Neural-network predictions for real and hypothetical materials (not calculations):

[ML-r2SCAN] BaSi6 deposited on 6H-SiC(000-1): specific interface energy γi = 1.17 J m⁻²
[ML-r2SCAN] Lu deposited on CdZnTe2(001): specific interface energy γi = -1.56 J m⁻²
[ML-r2SCAN] CoAl on H-terminated diamond(111): specific interface energy γi = 1.07 J m⁻²
[ML-r2SCAN] Au3In deposited on Ge(001): specific interface energy γi = 0.46 J m⁻²
[ML-r2SCAN] PtSn4 deposited on Si(001): specific interface energy γi = 0.70 J m⁻²
[ML-r2SCAN] Pd2Ge deposited on 4H-SiC(0001): specific interface energy γi = 1.59 J m⁻²
[ML-r2SCAN] LuSi deposited on GaN(0001): specific interface energy γi = 0.12 J m⁻²
[ML-r2SCAN] ScAs on 4H-SiC(000-1): specific interface energy γi = 2.15 J m⁻²